Estimates for ideal, clean interfaces

crystal & theory & remark & work of separation [J m-2] \\
\hline
AgMg(110) on TiO2(110) (rutile structure) & ML-r2SCAN+rVV10 & this method failed a lab check: a work of adhesion's change between two substrates & 1.62 \\
palladium(111) with a copper dialuminide (211) overlayer & ML-r2SCAN+rVV10 & - & 4.45 \\
iron diarsenide (001) with a LaZn(110) overlayer & ML-r2SCAN+rVV10 & this method failed a lab check: work of separation & 2.81 \\
gallium arsenide (100) with a xenon(100) overlayer & ML-r2SCAN+rVV10 & - & 0.19 \\
Ta-terminated tantalum nitride (0001) (tungsten carbide structure)/iridium(111) interface & ML-r2SCAN+rVV10 & this method has passed no lab check, and failed one on pairs that react & 6.52 \\
palladium(111) with a TmMg(100) overlayer & ML-r2SCAN+rVV10 & - & 4.51 \\
copper aluminum diselenide (110) with a titanium aluminide (110) overlayer & ML-r2SCAN+rVV10 & this method failed a lab check: work of separation & 1.47 \\
AuSn$_4$(010) with a nickel(II) sulfide (02-21) overlayer & ML-r2SCAN+rVV10 & - & 0.87 \\